The (201) facet of monoclinic FeO4V in P2/c, #13 was studied in ML-r2SCAN+U+rVV10, where its ionization potential equals 7.44 eV.
Within ML-r2SCAN+rVV10 with HSE06 band edges, the interface between Ti(0001) and LaOCl(001) is found to have a barrier height ΦBn of 1.17 eV.
Within ML-DFT-r2SCAN, the (100) facet of cubic Nb15NiTb16 in Im-3m, #229 is found to have a specific surface energy of 1.16 J/m².
triclinic C15H13ClO5 in P-1, #2 was studied in ML-r2SCAN+rVV10, where its ΔHf equals -0.29 eV/atom.
Iron substituting for neodymium in Nd2Pt2O7 in C2/m was studied in ML-r2SCAN with HSE06 band edges (remark: further charges may be stable; 4f levels left out), where its (+1/0) charge transition level above the VBM equals 0.43 eV.
Cu2Ga2Te3Fe in C2 (at 300 K) was studied in ML-r2SCAN+rVV10, where its κ_lat without phonon-isotope scattering equals 8.5 W m⁻¹ K⁻¹.
Within ML-r2SCAN+rVV10, bilayer NbOCl2 (remark: this method failed a lab check) is found to have an energy per unit area required to separate the layers of 0.218 J/m².
Mn on Tl's site in RbNaTl2I4 in P2/m was studied in ML-r2SCAN+rVV10 with HSE06 band edges (remark: further charges may be stable), where its (0/-1) charge transition level above the VBM equals 3.04 eV.
Interstitial H in CaAs in P-62m was studied in ML-r2SCAN+rVV10 with HSE06 band edges (remark: further charges may be stable), where its (0/-1) charge transition level above the VBM equals 0.01 eV.
cubic CCe3Si in Pm-3m, #221 was studied in ML-r2SCAN+rVV10, where its predicted band gap equals 0.00 eV.
Within ML-r2SCANh, trigonal MgO8Ru2Sr in P-3m1, #164 is found to have a ΔHf of -1.65 eV/atom.
Within ML-DFT-HSE06, an In_Cd center in hexagonal CdS in P63mc, #186 (remark: further charges may be stable) is found to have a (+1/0) charge transition level above the VBM of 2.18 eV.